# Surrogate-model predictions for real and hypothetical materials

[ML-BEEF-vdW, on RPBE's structures] HfZr4ScSi4(121) surface (P4/m, #83): adsorption energy of N by BEEF-vdW = -2.70 eV